Q: What does ML-r2SCAN give for SrLa2O4 in Pnma?
A: The binding energy of the electron polaron is 205 meV.

Q: What does ML-r2SCAN give for trigonal Pb2Li2Ge2O7 in P-3, no. 147?
A: The binding energy of the electron polaron is 130 meV.

Q: What does ML-r²SCAN+rVV10 and r²SCAN give for Rb2LiBr3 in Pnma?
A: The binding energy of the electron polaron is 68 meV.

Q: What does ML-r²SCAN+rVV10 and r²SCAN give for orthorhombic TaAg3O2Se2 in Cmm2, no. 35?
A: The binding energy of the electron polaron is 25 meV.

Task: estimate the ML-r2SCAN result for rhombohedral CsAl3S2O14H6 in R-3m, no. 166.
Answer: binding energy of the electron polaron 171 meV

Task: estimate the ML-r²SCAN+rVV10 and r²SCAN result for rhombohedral ordered BaTe0.5S0.5 in R-3m, no. 166.
Answer: binding energy of the electron polaron 47 meV

Q: What does ML-r²SCAN+rVV10 and r²SCAN give for Ba2SeTe in R-3m?
A: The binding energy of the electron polaron is 38 meV.

Task: estimate the ML-r2SCAN result for monoclinic AgYSiS4 in P21/m, no. 11.
Answer: binding energy of the electron polaron 63 meV

Task: estimate the ML-r²SCAN+rVV10 and r²SCAN result for orthorhombic AgRb2I3 in Pnma, no. 62.
Answer: binding energy of the electron polaron 28 meV

Q: What does ML-r2SCAN give for tetragonal ordered BeGeAs1.5P0.5 in P-4m2, no. 115?
A: The binding energy of the electron polaron is 3 meV.

Q: What does ML-r2SCAN give for orthorhombic Au2GeO3 in P212121, no. 19?
A: The binding energy of the electron polaron is 35 meV.

Q: What does ML-r2SCAN give for monoclinic Ag7Ca8NaTe8Cl8 in P21, no. 4?
A: The binding energy of the electron polaron is 34 meV.

Q: What does ML-r2SCAN give for Nb2Ru3Ge2 in R3m?
A: The binding energy of the electron polaron is 5 meV.

Task: estimate the ML-r2SCAN result for orthorhombic MoSn2O7 in Ibam, no. 72.
Answer: binding energy of the electron polaron 180 meV

Q: What does ML-r2SCAN give for Sc3V10In2Bi5O40 in C2?
A: The binding energy of the electron polaron is 296 meV.

Task: estimate the ML-r²SCAN+rVV10 and r²SCAN result for rhombohedral Zr2O6C in R-3m, no. 166.
Answer: binding energy of the electron polaron 251 meV

Q: What does ML-r2SCAN give for orthorhombic W7Th3Sm6N24 in Amm2, no. 38?
A: The binding energy of the electron polaron is 85 meV.

Task: estimate the ML-r2SCAN result for orthorhombic Hf2NiCaO7 in Cmcm, no. 63.
Answer: binding energy of the electron polaron 137 meV

Task: estimate the ML-r2SCAN result for trigonal PtNiTeO6 in P312, no. 149.
Answer: binding energy of the electron polaron 60 meV

Task: estimate the ML-r2SCAN result for triclinic YIrC4N4 in P-1, no. 2.
Answer: binding energy of the electron polaron 103 meV

Task: estimate the ML-r2SCAN result for NaScBi2O5 in P1.
Answer: binding energy of the electron polaron 120 meV

Q: What does ML-r2SCAN give for trigonal Nb6Mg3O11 in P-3m1, no. 164?
A: The binding energy of the electron polaron is 82 meV.

Task: estimate the ML-r2SCAN result for Sb3O4Br in P2/c.
Answer: binding energy of the electron polaron 120 meV

Q: What does ML-r2SCAN give for BaZnF4 in I41/a?
A: The binding energy of the electron polaron is 201 meV.

Q: What does ML-r2SCAN give for triclinic SrMgH14C12O11 in P1, no. 1?
A: The binding energy of the electron polaron is 290 meV.

Task: estimate the ML-r²SCAN+rVV10 and r²SCAN result for monoclinic ordered AgInTe0.5S1.5 in C2, no. 5.
Answer: binding energy of the electron polaron 8 meV

Q: What does ML-r2SCAN give for orthorhombic Ag2SrGeS4 in I222, no. 23?
A: The binding energy of the electron polaron is 27 meV.

Q: What does ML-r2SCAN give for Mg4AlBP2N8 in R3?
A: The binding energy of the electron polaron is 111 meV.

Task: estimate the ML-r2SCAN result for tetragonal Ga2CuAgP4 in I-4, no. 82.
Answer: binding energy of the electron polaron 2 meV

Q: What does ML-r²SCAN+rVV10 and r²SCAN give for MgY2Cl8 in C2/c?
A: The binding energy of the electron polaron is 161 meV.

Q: What does ML-r²SCAN+rVV10 and r²SCAN give for antifluorite K2S?
A: The binding energy of the electron polaron is 64 meV.

Q: What does ML-r2SCAN give for KBiMo2O8 in I-4?
A: The binding energy of the electron polaron is 235 meV.